Estimates for ideal, clean interfaces

film of orthorhombic WP2(010) on orthorhombic Ca2SnO4(101) / ML-estimated r2SCAN+rVV10 (remark: this method failed a lab check: work of separation) / interface separation energy: 1.05 J/m2
film of tetragonal Mo3B2(201) on cubic ZnTe(110) / ML-estimated r2SCAN+rVV10 (remark: this method failed a lab check: work of separation) / interface separation energy: 1.63 J/m2
MnP-structured NiSi(210)–Be(0001) interface / ML-estimated r2SCAN+rVV10 (remark: this method has passed no lab check, and failed one on pairs that react) / work of interfacial separation per unit area: 2.98 J/m2
film of L12 ThRh3(100) on hexagonal Hf2S(0001) / ML-estimated r2SCAN+rVV10 / interface separation energy: 6.28 J/m2
film of cubic Nb3Sn(111) on cubic PbSe(111) / ML-estimated r2SCAN+rVV10 (remark: this method failed a lab check: work of separation) / interface separation energy: 2.02 J/m2
film of trigonal Co2AlSi2(0001) on rhombohedral CdCl2(0001) / ML-estimated r2SCAN+rVV10 (remark: this method failed a lab check: work of separation) / interface separation energy: 0.26 J/m2
P63/mmc Ti3AlC2(0001) on P63/mmc SrAgP(0001) / ML-estimated r2SCAN+rVV10 (remark: this method failed a lab check: work of separation) / interface separation energy: 2.82 J/m2
P-3m1 TiTe2(0001) on P63/mmc ZrNi3(10-11) / ML-estimated r2SCAN+rVV10 / interface separation energy: 1.86 J/m2
Pm-3m SrTl(111) on Pna21 MgGeN2(010) / ML-estimated r2SCAN+rVV10 (remark: this method failed a lab check: work of separation) / interface separation energy: 1.37 J/m2
film of tetragonal AgGaS2(101) on cubic AlAs(110) / ML-estimated r2SCAN+rVV10 / interface separation energy: 0.79 J/m2
P6/mmm YGa2(0001) on Pm-3m Cu3Au(100) / ML-estimated r2SCAN+rVV10 / interface separation energy: 2.81 J/m2
antifluorite-structured Na2O(111)–Pb(111) interface / ML-estimated r2SCAN+rVV10 (remark: this method failed a lab check: a work of adhesion's change between two substrates) / work of interfacial separation per unit area: 0.43 J/m2
film of orthorhombic CaBr2(010) on zircon-type HfSiO4(100) / ML-estimated r2SCAN+rVV10 / interface separation energy: 0.71 J/m2
film of body-centered cubic W(110) on fcc Cu(100) / ML-estimated r2SCAN+rVV10 / interface separation energy: 4.52 J/m2
Cmc21 Mg2PN3(100) on P63/mmc LiO(0001) / ML-estimated r2SCAN+rVV10 / interface separation energy: 1.23 J/m2
film of t-HfO2(001) on orthorhombic SrHfO3(010) / ML-estimated r2SCAN+rVV10 / interface separation energy: 1.86 J/m2
P63/mmc V2AlC(10-10) on P63/mmc Ti2AlN(10-10) / ML-estimated r2SCAN+rVV10 / interface separation energy: 4.5 J/m2
film of pyrite-type PdSb2(110) on hexagonal ZrB2(10-11) / ML-estimated r2SCAN+rVV10 / interface separation energy: 2.43 J/m2
film of tetragonal Mo5Si3(100) on monoclinic MgWO4(010) / ML-estimated r2SCAN+rVV10 (remark: this method failed a lab check: work of separation) / interface separation energy: 1.11 J/m2
film of orthorhombic V2MoO8(010) on tetragonal Th2N2Te(103) / ML-estimated r2SCAN+rVV10 / interface separation energy: 1.73 J/m2
Li(110) on TiSi2(111) (C49 structure) / ML-estimated r2SCAN+rVV10 (remark: this method has passed no lab check, and failed one on pairs that react) / work of interfacial separation per unit area: 1.94 J/m2
film of hexagonal YSi2(10-11) on hexagonal C(0001) / ML-estimated r2SCAN+rVV10 / interface separation energy: 0.27 J/m2
R3m NiS(02-21) on Pnma LaInO3(001) / ML-estimated r2SCAN+rVV10 (remark: this method failed a lab check: work of separation) / interface separation energy: 1.19 J/m2
film of body-centered cubic Ta(110) on tetragonal CoSn2(110) / ML-estimated r2SCAN+rVV10 / interface separation energy: 3.28 J/m2